According to ML-DD-RSH-CAM, the P_Se defect in BaAgScSe3 [P21/m] (remark: further charges may be stable) has a (0/-1) defect level above the top of the valence band of 0.3 eV.
According to ML-HSE06, the O_i defect in Sr3CaPtO6 [R-3c] (remark: further charges may be stable) has a (0/-1) defect level above the top of the valence band of 2.1 eV.
According to ML-HSE06, the As_Ge defect in CdGeAs2 [I-42d] (remark: further charges may be stable) has a (0/-1) defect level above the top of the valence band of 0.8 eV.
At the ML-HSE06 level, the V_B defect in Ba7Hf(BO3)6 [R-3] (remark: further charges may be stable) shows a (0/-1) defect level above the top of the valence band of 2.3 eV.
According to ML-HSE06, the Be_B defect in B2O3 [Cmc21] (remark: further charges may be stable) has a (0/-1) defect level above the top of the valence band of 1.3 eV.
At the ML-HSE06 level, the N_O defect in LiC2O2 [C2/m] (remark: further charges may be stable) shows a (0/-1) defect level above the top of the valence band of 2.6 eV.
According to ML-r2SCAN+rVV10 with HSE06 band edges, N on Te's site in KRbTe [Pnma] (remark: further charges may be stable) has a (0/-1) defect level above the top of the valence band of 2.6 eV.
At the ML-HSE06 level, the Ca_F defect in SrCa2CdSi4F24 [P-1] (remark: further charges may be stable) shows a (0/-1) defect level above the top of the valence band of 7.3 eV.
At the ML-r2SCAN with HSE06 band edges level, the V_F defect in RbSbClF3 [P-1] (remark: further charges may be stable) shows a (0/-1) defect level above the top of the valence band of 3.4 eV.
At the ML-HSE06 level, the O_i defect in In2SiO5 [Immm] (remark: further charges may be stable) shows a (0/-1) defect level above the top of the valence band of 2.2 eV.
According to ML-HSE06, the P_i defect in Sr3Ga2P4 [C2/c] (remark: further charges may be stable) has a (0/-1) defect level above the top of the valence band of 0.7 eV.
At the ML-HSE06 level, P on O's site in CaGa2O4 [P21/c] (remark: further charges may be stable) shows a (0/-1) defect level above the top of the valence band of 3.5 eV.
According to ML-r2SCAN+rVV10 with HSE06 band edges, interstitial Cu in Te2SeO7 [Pmn21] (remark: further charges may be stable) has a (0/-1) defect level above the top of the valence band of 2.8 eV.
At the ML-HSE06 level, O on F's site in Cs5KF6 [C2/m] (remark: further charges may be stable) shows a (0/-1) defect level above the top of the valence band of 4.4 eV.
At the ML-HSE06 level, Cd vacancy in CdBaTe2 [Cm] (remark: further charges may be stable) shows a (0/-1) defect level above the top of the valence band of 0.5 eV.
According to ML-HSE06, the Te_i defect in Co3FTe4 [P-43m] (remark: further charges may be stable) has a (0/-1) defect level above the top of the valence band of 0.9 eV.